Learned estimates of DFT results for real and hypothetical materials

* NiCr2ZrO6 (R3): ML-r2SCAN+U bulk modulus B 206 GPa
* Sr2In3Bi2 (C2/m): ML-r2SCAN+rVV10 ρ_calc 7.0 g/cm³
* ZrNiAl2 (Cmcm): ML-DFT (r2SCAN) shear-wave speed cs 3.9 km/s
* Sr2TiO4 (I4/mmm): ML-r2SCAN+U shifted to the HSE06 gap energy at which direct absorption first reaches 10 per micrometre 4.5 eV